Surrogate-model predictions

We ran ML-predicted r2SCAN+rVV10 on Y(0001) on Sc2O3(110) (bixbyite structure) (remark: this method failed a lab check: a work of adhesion's change between two substrates) and found that its reversible work per unit area to separate the interface into two free surfaces is 1.68 J m⁻². When the Er (0001) [P6_3/mmc]/Ni3P (100) [I-4] interface is calculated with ML-predicted r2SCAN+rVV10, the work per unit area to separate the interface into two free surfaces is 3.92 J m⁻². When the InP (100) [F-43m]/ZnSe (100) [F-43m] interface is calculated with ML-predicted r2SCAN+rVV10, the work per unit area to separate the interface into two free surfaces is 2.63 J m⁻². When the Ba2SnO4 (001) [I4/mmm]/Cu2ZnSnSe4 (100) [I-4] interface is calculated with ML-predicted r2SCAN+rVV10, the work per unit area to separate the interface into two free surfaces is 0.32 J m⁻². We ran ML-predicted r2SCAN+rVV10 on the Pt (100) [Fm-3m]/PrHg (110) [Pm-3m] interface and found that its work per unit area to separate the interface into two free surfaces is 4.19 J m⁻². We ran ML-predicted r2SCAN+rVV10 on Fd-3m YIr2(100) on I41md NbP(001) and found that its work per unit area to separate the interface into two free surfaces is 4.14 J m⁻². When Fm-3m Ir(100) on Fm-3m ThN(100) is calculated with ML-predicted r2SCAN+rVV10, the work per unit area to separate the interface into two free surfaces is 3.94 J m⁻². When NiAl (110) on an Al2SiO5 (001) substrate is calculated with ML-predicted r2SCAN+rVV10 (remark: this method failed a lab check: a work of adhesion's change between two substrates), the reversible work per unit area to separate the interface into two free surfaces is 1.06 J m⁻². When the CrSi2 (10-10) [P6_222]/CaS (100) [Fm-3m] interface is calculated with ML-predicted r2SCAN+rVV10, the work per unit area to separate the interface into two free surfaces is 1.03 J m⁻². We ran ML-predicted r2SCAN+rVV10 on the LiPd (10-11) [P-6m2]/PrMg2 (111) [Fd-3m] interface and found that its work per unit area to separate the interface into two free surfaces is 1.99 J m⁻². We ran ML-predicted r2SCAN+rVV10 on the WC (10-10) [P-6m2]/PbZrO3 (011) [Pbam] interface (remark: this method failed a lab check: work of separation) and found that its work per unit area to separate the interface into two free surfaces is 1.18 J m⁻². We ran ML-predicted r2SCAN+rVV10 on the Ni3C (10-14) [R-3c]/NbN (100) [Fm-3m] interface and found that its work per unit area to separate the interface into two free surfaces is 3.14 J m⁻². We ran ML-predicted r2SCAN+rVV10 on the LaZn5 (11-21) [P6/mmm]/CrO2 (110) [P4_2/mnm] interface and found that its work per unit area to separate the interface into two free surfaces is 2.35 J m⁻². We ran ML-predicted r2SCAN+rVV10 on the ThN (100) [Fm-3m]/Hf3Ge2 (110) [P4/mbm] interface and found that its work per unit area to separate the interface into two free surfaces is 2.47 J m⁻². When the LaPt2 (111) [Fd-3m]/Hf2N2S (0001) [P-3m1] interface is calculated with ML-predicted r2SCAN+rVV10 (remark: this method failed a lab check: work of separation), the work per unit area to separate the interface into two free surfaces is 2.1 J m⁻². When Pm-3m TiTc(100) on P21/m MoTe2(001) is calculated with ML-predicted r2SCAN+rVV10, the work per unit area to separate the interface into two free surfaces is 2.09 J m⁻². We ran ML-predicted r2SCAN+rVV10 on Cu (111) on a ThO2 (111) substrate (remark: this method failed a lab check: a work of adhesion's change between two substrates) and found that its reversible work per unit area to separate the interface into two free surfaces is 1.01 J m⁻². We ran ML-predicted r2SCAN+rVV10 on Fm-3m Pd(110) on C2/c LaNbO4(22-1) (remark: this method failed a lab check: work of separation) and found that its work per unit area to separate the interface into two free surfaces is 1.25 J m⁻². We ran ML-predicted r2SCAN+rVV10 on NiAl (110) on an Y2Si2O7 (110) substrate (remark: this method failed a lab check: a work of adhesion's change between two substrates) and found that its reversible work per unit area to separate the interface into two free surfaces is 0.98 J m⁻². We ran ML-predicted r2SCAN+rVV10 on Fe(110) on O-ended PtCoO2(01−11) (delafossite structure) (remark: this method has passed no lab check, and failed one on pairs that react) and found that its reversible work per unit area to separate the interface into two free surfaces is 3.21 J m⁻². When the Hf2Si (211) [I4/mcm]/LaS (100) [Fm-3m] interface is calculated with ML-predicted r2SCAN+rVV10, the work per unit area to separate the interface into two free surfaces is 1.63 J m⁻². We ran ML-predicted r2SCAN+rVV10 on Pnma NiSi(011) on P21/m PbTi3O7(001) (remark: this method failed a lab check: work of separation) and found that its work per unit area to separate the interface into two free surfaces is 1.42 J m⁻². When the Ta4AlC3 (0001) [P6_3/mmc]/Ni3N (0001) [P6_322] interface is calculated with ML-predicted r2SCAN+rVV10, the work per unit area to separate the interface into two free surfaces is 5.28 J m⁻². When the CdZnTe2 (100) [P-4m2] [zincblende (110)]/SrNb2O6 (010) [P2_1/c] interface is calculated with ML-predicted r2SCAN+rVV10, the work per unit area to separate the interface into two free surfaces is 0.41 J m⁻². When the ZnIn2Se4 (001) [I-4]/AlGaAs2 (001) [P-4m2] [zincblende (100)] interface is calculated with ML-predicted r2SCAN+rVV10, the work per unit area to separate the interface into two free surfaces is 1.67 J m⁻². When I-4 Ni3P(110) on Pm-3m TiRu(110) is calculated with ML-predicted r2SCAN+rVV10, the work per unit area to separate the interface into two free surfaces is 3.96 J m⁻². We ran ML-predicted r2SCAN+rVV10 on P63/mmc Hf(0001) on Fm-3m Cu(110) and found that its work per unit area to separate the interface into two free surfaces is 3.76 J m⁻². When Pnnm CaCl2(010) on Fm-3m CaSe(100) is calculated with ML-predicted r2SCAN+rVV10, the work per unit area to separate the interface into two free surfaces is 0.58 J m⁻². We ran ML-predicted r2SCAN+rVV10 on P63/mmc NbSe2(0001) on P4/mmm NbIr(100) and found that its work per unit area to separate the interface into two free surfaces is 2.84 J m⁻². We ran ML-predicted r2SCAN+rVV10 on Pnma Ni2Si(001) on I4/mmm La2O2Te(103) (remark: this method failed a lab check: work of separation) and found that its work per unit area to separate the interface into two free surfaces is 1.39 J m⁻². We ran ML-predicted r2SCAN+rVV10 on the Ni3B (001) [Pnma]/BN (0001) [P6_3/mmc] interface (remark: this method failed a lab check: work of separation) and found that its work per unit area to separate the interface into two free surfaces is 0.95 J m⁻². We ran ML-predicted r2SCAN+rVV10 on Ni (001) on a brookite-structured TiO2 (001) substrate (remark: this method failed a lab check: a work of adhesion's change between two substrates) and found that its reversible work per unit area to separate the interface into two free surfaces is 1.84 J m⁻².